{"formula": "ZrPt3 on BP(110)", "xc": "ML-r2SCAN with HSE06 band edges", "remark": "this method failed a lab check", "Schottky barrier Φn [eV]": 1.3}